Machine-learning estimates, not calculations

Q: What does ML-r2SCAN+rVV10 give for the Ba2ZnO3(001) (C2/c)/CrN(100) (Fm-3m) interface?
A: The work of separation (WoS) is 1.5 J/m^2.

Q: What does ML-r2SCAN+rVV10 give for P3121 Se(10-10) on R-3m CaCN2(11-20)?
A: The work of separation (WoS) is 0.4 J/m^2.

Q: What does ML-r2SCAN+rVV10 give for the SrHg(111) (Pm-3m)/BaPd(010) (Cmcm) interface?
A: The work of separation (WoS) is 1 J/m^2.

Q: What does ML-r2SCAN+rVV10 give for the V3Si(110) (Pm-3n)/SrO(100) (Fm-3m) interface (remark: this method failed a lab check: work of separation)?
A: The work of separation (WoS) is 1.5 J/m^2.

Q: What does ML-r2SCAN+rVV10 give for Fm-3m Pt(100) on P63/mmc PdTe(0001)?
A: The work of separation (WoS) is 2.9 J/m^2.

Task: estimate the ML-r2SCAN+rVV10 result for the Co(10-10) (P63/mmc)/CrB(010) (Cmcm) interface.
Answer: work of separation (WoS) 5 J/m^2

Task: estimate the ML-r2SCAN+rVV10 result for the GeO2(10-11) (P3121)/RbBr(100) (Fm-3m) interface.
Answer: work of separation (WoS) 0.5 J/m^2

Task: estimate the ML-r2SCAN+rVV10 result for the Ru(10-10) (P63/mmc)/NdPdBi(110) (F-43m) interface (remark: this method failed a lab check: work of separation).
Answer: work of separation (WoS) 3.1 J/m^2

Q: What does ML-r2SCAN+rVV10 give for the SrTl(111) (Pm-3m)/Fe(100) (Im-3m) interface?
A: The work of separation (WoS) is 1.9 J/m^2.

Task: estimate the ML-r2SCAN+rVV10 result for the Au(110) (Fm-3m)/Zr5Al3C(10-11) (P63/mcm) interface.
Answer: work of separation (WoS) 3.8 J/m^2

Q: What does ML-r2SCAN+rVV10 give for the MgB2(10-11) (P6/mmm)/SnS(100) (Pnma) interface (remark: this method failed a lab check: work of separation)?
A: The work of separation (WoS) is 0.9 J/m^2.

Q: What does ML-r2SCAN+rVV10 give for Cmcm VB(010) on Cmcm LaRh(111)?
A: The work of separation (WoS) is 3.7 J/m^2.

Q: What does ML-r2SCAN+rVV10 give for Pm-3m MgAg(100) on P21/m ZrTe3(001)?
A: The work of separation (WoS) is 1.1 J/m^2.

Q: What does ML-r2SCAN+rVV10 give for Pmmn CuTe(001) on R3m NiS(11-20)?
A: The work of separation (WoS) is 0.4 J/m^2.

Q: What does ML-r2SCAN+rVV10 give for the TiC(100) (Fm-3m)/WC(10-10) (P-6m2) interface?
A: The work of separation (WoS) is 3.2 J/m^2.

Q: What does ML-r2SCAN+rVV10 give for the Xe(100) (Fm-3m)/GaAs(100) (F-43m) interface?
A: The work of separation (WoS) is 0.2 J/m^2.

Task: estimate the ML-r2SCAN+rVV10 result for the TiB(101) (Pnma)/MgF2(100) (P42/mnm) interface (remark: this method failed a lab check: work of separation).
Answer: work of separation (WoS) 1 J/m^2

Q: What does ML-r2SCAN+rVV10 give for P-6m2 MoP(0001) on P63/mmc MoS2(0001) (remark: this method failed a lab check: work of separation)?
A: The work of separation (WoS) is 2.4 J/m^2.

Task: estimate the ML-r2SCAN+rVV10 result for the LaMg3(110) (Fm-3m)/TaON(100) (P21/c) interface (remark: this method failed a lab check: work of separation).
Answer: work of separation (WoS) 2 J/m^2

Task: estimate the ML-r2SCAN+rVV10 result for the KAlF4(001) (P4/mbm)/Ba3SiO5(001) (I4/mcm) interface.
Answer: work of separation (WoS) 0.9 J/m^2

Q: What does ML-r2SCAN+rVV10 give for the InPS4(100) (I-4)/PbO(100) (Pbcm) interface?
A: The work of separation (WoS) is 0.2 J/m^2.

Task: estimate the ML-r2SCAN+rVV10 result for I4/mcm Ta2B(101) on P-6m2 NbN(10-11).
Answer: work of separation (WoS) 5.2 J/m^2

Q: What does ML-r2SCAN+rVV10 give for the ZrW2(100) (Fd-3m)/NdGa2(10-12) (P6/mmm) interface?
A: The work of separation (WoS) is 3.6 J/m^2.

Q: What does ML-r2SCAN+rVV10 give for the IrO2(110) (P42/mnm)/HoRh(110) (Pm-3m) interface?
A: The work of separation (WoS) is 4 J/m^2.

Q: What does ML-r2SCAN+rVV10 give for the Zr5Te6(11-20) (P-3m1)/Sr3GeO(100) (Pnma) interface (remark: this method failed a lab check: work of separation)?
A: The work of separation (WoS) is 1.1 J/m^2.

Q: What does ML-r2SCAN+rVV10 give for the IrO2(110) (P42/mnm)/Ag(110) (Fm-3m) interface?
A: The work of separation (WoS) is 1.8 J/m^2.

Q: What does ML-r2SCAN+rVV10 give for the MoO2(100) (P21/c)/Ta2Ni(110) (I4/mcm) interface?
A: The work of separation (WoS) is 3.6 J/m^2.

Task: estimate the ML-r2SCAN+rVV10 result for the Ca4As2O(001) (I4/mmm)/InAs(110) (F-43m) interface.
Answer: work of separation (WoS) 0.5 J/m^2

Task: estimate the ML-r2SCAN+rVV10 result for the Cr(100) (Im-3m)/WC(11-20) (P-6m2) interface.
Answer: work of separation (WoS) 4.5 J/m^2

Task: estimate the ML-r2SCAN+rVV10 result for the TmAu(100) (Pm-3m)/K3OI(100) (Pm-3m) interface (remark: this method failed a lab check: work of separation).
Answer: work of separation (WoS) 1.3 J/m^2

Task: estimate the ML-r2SCAN+rVV10 result for the Rb2PtCl6(111) (Fm-3m)/SnSe2(0001) (P-3m1) interface.
Answer: work of separation (WoS) 0.2 J/m^2

Q: What does ML-r2SCAN+rVV10 give for the ZrIr3(100) (Pm-3m)/CdTe(110) (F-43m) interface (remark: this method failed a lab check: work of separation)?
A: The work of separation (WoS) is 2.2 J/m^2.